Surrogate-model predictions

| Formula | Case | Theory | Migration energy [eV] |
|---|---|---|---|
| SiC | La on the Si site paired with a Si vacancy in charge state +3, 4H | ML-estimated HSE06 | 5.57 |